## NiZn(SiO3)2 (R-3, rhombohedral)
ML-r2SCAN+U shifted to the HSE06 gap results
optical birefringence at 589 nm: 0.026

## BiCoMnO5 (Pbam, orthorhombic)
ML-r2SCAN+U shifted to the HSE06 gap results
optical birefringence at 589 nm: 0.186

## YCuTe2O8 (Pnma, orthorhombic)
ML-r2SCAN shifted to the HSE06 gap results
optical birefringence at 589 nm: 0.50

## C18H18N8GaO2 (P-1, triclinic)
ML-r2SCAN+rVV10 shifted to the HSE06 gap results
optical birefringence at 589 nm: 0.45

## Cs3SbPu2S6 (P21, monoclinic)
ML-r2SCAN+rVV10 shifted to the HSE06 gap results
optical birefringence at 589 nm: 0.36

## Mn2ScO3(AsO4) (Cmcm, orthorhombic)
ML-r2SCAN+U shifted to the HSE06 gap results
optical birefringence at 589 nm: 0.189

## Ca2InRhO6 (P21/c, monoclinic)
ML-r2SCAN shifted to the HSE06 gap results
optical birefringence at 589 nm: 0.77

## K2MgRaF6 (I4/mmm, tetragonal)
ML-r2SCAN+U shifted to the HSE06 gap results
optical birefringence at 589 nm: 0.0038

## Cs2SrPuO4 (P2/m, monoclinic)
ML-r2SCAN shifted to the HSE06 gap with spin–orbit coupling results
optical birefringence at 589 nm: 0.124

## K2CsPdF6 (I4/mmm, tetragonal)
ML-r2SCAN shifted to the HSE06 gap results
optical birefringence at 589 nm: 0.048

## PbSrZn2F8 (I-4, tetragonal)
ML-r2SCAN shifted to the HSE06 gap results
optical birefringence at 589 nm: 0.0053

## EuAl2Ge2Se8 (P-3, trigonal)
ML-r2SCAN shifted to the HSE06 gap results
optical birefringence at 589 nm: 0.120

## Pb2(RuO4)Cl (P21/c, monoclinic)
ML-r2SCAN shifted to the HSE06 gap with spin–orbit coupling results
optical birefringence at 589 nm: 0.36

## Ni2V2O7 (P-1, triclinic)
ML-r2SCAN shifted to the HSE06 gap results
optical birefringence at 589 nm: 0.152

## NaMg2GaTe4 (I-42m, tetragonal)
ML-r2SCAN+rVV10 shifted to the HSE06 gap results
optical birefringence at 589 nm: 0.046

## Sc2NiSe4 (C2/m, monoclinic)
ML-r2SCAN shifted to the HSE06 gap results
optical birefringence at 589 nm: 0.47